Estimates from a network trained on simulations

## amorphous Si60Sr29Ta11 oxide
ML-hybrid DFT (HSE06) results
remark: a learned potential made the glass
estimated E_gap (incl. tail states): 5.28 eV

## a-Si21Ti12.3O66.7
ML-hybrid DFT (HSE06) results
remark: a learned potential made the glass
estimated E_gap (incl. tail states): 4.68 eV

## a-Si₂₅.₆Sn₈.₅O₆₁.₃N₄.₆
ML-DFT (r2SCAN) results
remark: a learned potential made the glass
estimated E_gap (incl. tail states): 3.10 eV

## a-Ga-Se-Sb (26 at.% Se and 20 at.% Sb, balance Ga)
ML-hybrid DFT (HSE06) results
remark: a learned potential made the glass
estimated band gap (tail states excluded): 1.70 eV

## amorphous Si55La31Mg14 oxide
ML-DFT (r2SCAN) results
remark: a learned potential made the glass
estimated E_gap (incl. tail states): 4.51 eV

## a-Se-Ga-S-Si (19 at.% Ga, 15 at.% S and 9 at.% Si, balance Se)
ML-r²SCAN+D3 results
remark: a learned potential made the glass
estimated band gap (tail states excluded): 1.62 eV

## a-Se-Si-Cd (14 at.% Si and 11 at.% Cd, balance Se)
ML-hybrid DFT (HSE06) results
remark: a learned potential made the glass
estimated band gap (tail states excluded): 2.24 eV

## a-Se-Sb-S (24 at.% Sb and 8 at.% S, balance Se)
ML-r²SCAN+D3 results
remark: a learned potential made the glass
estimated band gap (tail states excluded): 1.06 eV